Rough figures, taken from calculations and perturbed at random.

Using approximate HSE06 + spin-orbit coupling, we find that the Ec(Zn0.25Cd0.75Se) - Ec(CdSe) for the interface of CdSe with ZnCdSe (25% Zn), (001) orientation, at the in-plane lattice constant of GaSb is 0.00 eV.
Within the approximate HSE06 + spin-orbit coupling approximation, the Ec(Al0.9375Ga0.0625Sb) - Ec(In0.4375Ga0.5625Sb) for the interface of InGaSb (43.75% In) with AlGaSb (93.75% Al), (110) orientation, at the in-plane lattice constant of Al0.75Ga0.25Sb takes the value about 0.79 eV.
Turning to the interface of β-Al0.75In0.5Ga0.75O3 with β-Al1.25In0.5Ga0.25O3, (−201) orientation, at the in-plane lattice constant of β-Al0.75In0.5Ga0.75O3, the approximate dielectric-dependent hybrid + spin-orbit coupling Ec(β-Al1.25In0.5Ga0.25O3) - Ec(β-Al0.75In0.5Ga0.75O3) amounts to about 0.41 eV.
Q: What is the approximate HSE06 + spin-orbit coupling Ec(GaAs0.8125Sb0.1875) - Ec(AlAs0.3125P0.6875) for the interface of AlAsP (68.75% P) with GaAsSb (18.75% Sb), (001) orientation, at the in-plane lattice constant of GaAs? A: 0.3 eV.
In the case of the interface of AlGaAs (81.25% Al) with AlPSb (31.25% Sb), (001) orientation, at the in-plane lattice constant of GaAs, the Ec(AlP0.6875Sb0.3125) - Ec(Al0.8125Ga0.1875As) from approximate HSE06 + spin-orbit coupling is -0.3 eV.
For Al0.9375Ga0.0625As0.5625P0.4375/GaAs on GaAs(110), approximate HSE06 + spin-orbit coupling gives the Ec(GaAs) - Ec(Al0.9375Ga0.0625As0.5625P0.4375) as 0.06 eV.
If you need the Ec(LaSc0.5In0.5O3) - Ec(CaZr0.5Hf0.5O3) for the interface of CaZr0.5Hf0.5O3 with LaSc0.5In0.5O3, (001) orientation, at the in-plane lattice constant of LaSc0.5In0.5O3 (remark: this method failed a lab check: barrier for electrons), approximate dielectric-dependent hybrid + spin-orbit coupling gives 0.6 eV.
As for the interface of InGaSb (87.5% In) with InAlSb (87.5% In), (001) orientation, at the in-plane lattice constant of InSb (remark: a layer has next to no gap), the Ec(In0.875Al0.125Sb) - Ec(In0.875Ga0.125Sb) with approximate HSE06 + spin-orbit coupling comes out at about 0.1 eV.
The approximate dielectric-dependent hybrid + spin-orbit coupling data give the Ec(SrTiO3) - Ec(LaAlO3) for the interface of LaAlO3 with SrTiO3, (001) orientation, at the in-plane lattice constant of LSAT (remark: this method failed a lab check: barrier for electrons) as about -1.63 eV.
The approximate HSE06 + spin-orbit coupling Ec(In0.3125Al0.4375Ga0.25N) - Ec(GaN) for GaN/In0.3125Al0.4375Ga0.25N on ZnO(0001) is -0.41 eV.
The approximate HSE06 + spin-orbit coupling result for the Ec(MgS) - Ec(Hg0.5625Zn0.4375S) of the interface of HgZnS (56.25% Hg) with MgS, (001) orientation, at the in-plane lattice constant of GaAs is 1.68 eV.
